Compound & Functional & Remark & Energy of formation ΔE$_f$ [eV atom⁻¹] \\
\hline
a-Ge–As–Se (41 at.% Ge, 31 at.% As and 28 at.% Se) & ML-r²SCAN+rVV10 & a learned potential made the glass & 0.00 \\
a-Al-B-O-N (cation ratio Al:B = 62:38, N/(N+O) = 0.58) & ML-r²SCAN+rVV10 & a learned potential made the glass & -1.89 \\
a-Al$_{0.62}$Pb$_{0.16}$Hf$_{0.12}$Nb$_{0.1}$O$_x$ & ML-r²SCAN+rVV10 & a learned potential made the glass & -3.03 \\
amorphous Sb96Ti4 oxynitride with 20% N & ML-r²SCAN+rVV10 & a learned potential made the glass & -1.37 \\
a-SiB (2.244 g/cc) & ML-r²SCAN+rVV10 & a learned potential made the glass & 0.32 \\
nickel-boron amorphous alloy (90 at.% Ni and 10 at.% B) & ML-DFT (r2SCAN) & a learned potential made the glass & 0.07 \\
a-Zr$_{0.43}$Pb$_{0.28}$Si$_{0.19}$Ti$_{0.1}$O$_x$ & ML-r²SCAN+rVV10 & a learned potential made the glass & -2.99 \\
a-Si–Sb–Se (9 at.% Si, 62 at.% Sb and 29 at.% Se) & ML-r²SCAN+rVV10 & a learned potential made the glass & -0.03 \\
a-Ge–As–Se (22 at.% Ge, 47 at.% As and 31 at.% Se) & ML-r²SCAN+rVV10 & a learned potential made the glass & -0.01 \\
Ni–Ta–Si amorphous alloy (55 at.% Ni, 27 at.% Ta and 18 at.% Si) & ML-DFT (r2SCAN) & a learned potential made the glass & -0.31 \\
amorphous Ge42In10Se28Te20 & ML-r²SCAN+rVV10 & a learned potential made the glass & -0.10 \\
a-SiTiAlBO$_x$ (Si:Ti:Al:B = 77:10:8:5) & ML-r²SCAN+rVV10 & a learned potential made the glass & -2.99 \\
a-Ti–Ga–Se (45 at.% Ti, 13 at.% Ga and 42 at.% Se) & ML-r²SCAN+rVV10 & a learned potential made the glass & -0.83 \\
amorphous Si81C19 at 2.312 g/cm³ & ML-r²SCAN+rVV10 & a learned potential made the glass & 0.30 \\
amorphous indium zinc gallium oxide (In$_{0.66}$Zn$_{0.26}$Ga$_{0.08}$O$_{1.37}$) & ML-r²SCAN+rVV10 & a learned potential made the glass & -1.74 \\
a-Al$_{0.36}$Bi$_{0.27}$B$_{0.22}$Zr$_{0.15}$O$_x$ & ML-r²SCAN+rVV10 & a learned potential made the glass & -2.61 \\
amorphous Sb14Si17Se42Te27 & ML-r²SCAN+rVV10 & a learned potential made the glass & -0.19 \\
a-Si$_{0.56}$Mg$_{0.21}$B$_{0.18}$Sr$_{0.05}$O$_x$ & ML-r²SCAN+rVV10 & a learned potential made the glass & -2.91 \\
a-In$_{0.58}$Ge$_{0.21}$Ga$_{0.21}$O$_x$ & ML-r²SCAN+rVV10 & a learned potential made the glass & -1.82 \\
a-Zr$_{0.59}$Ta$_{0.27}$Nb$_{0.14}$O$_x$ & ML-r²SCAN+rVV10 & a learned potential made the glass & -3.36 \\
a-TaNbHfO$_x$ (Ta:Nb:Hf = 77:14:9) & ML-r²SCAN+rVV10 & a learned potential made the glass & -3.06 \\
a-Si$_{0.8}$B$_{0.2}$:H (55 at.% H, 2.548 g/cc) & ML-r²SCAN+rVV10 & a learned potential made the glass & 0.27 \\
amorphous N51Al49 oxynitride with 28% N & ML-r²SCAN+rVV10 & a learned potential made the glass & -1.82 \\
a-Al$_{0.72}$Ti$_{0.17}$Y$_{0.11}$O$_x$ & ML-r²SCAN+rVV10 & a learned potential made the glass & -3.33 \\
amorphous Al67Hf22Nb11 oxide & ML-r²SCAN+rVV10 & a learned potential made the glass & -3.30 \\
a-Si:H (35 at.% H, 2.001 g/cc) & ML-r²SCAN+rVV10 & a learned potential made the glass & 0.20 \\
a-Ge–Te–Se (2 at.% Ge, 79 at.% Te and 19 at.% Se) & ML-r²SCAN+rVV10 & a learned potential made the glass & 0.11 \\
a-ZrBiO$_x$ (Zr:Bi = 77:23) & ML-r²SCAN+rVV10 & a learned potential made the glass & -3.19 \\
a-Ge$_{0.52}$Al$_{0.18}$La$_{0.16}$Zr$_{0.14}$O$_x$ & ML-r²SCAN+rVV10 & a learned potential made the glass & -2.58 \\
a-Si-B-Y-O-N (cation ratio Si:B:Y = 81:10:9, N/(N+O) = 0.77) & ML-r²SCAN+rVV10 & a learned potential made the glass & -1.51 \\
a-Ge–N–Te–S (5 at.% Ge, 6 at.% N, 41 at.% Te and 48 at.% S) & ML-r²SCAN+rVV10 & a learned potential made the glass & 0.07 \\
a-Ge–As–Te–Se (28 at.% Ge, 44 at.% As, 13 at.% Te and 15 at.% Se) & ML-r²SCAN+rVV10 & a learned potential made the glass & 0.04 \\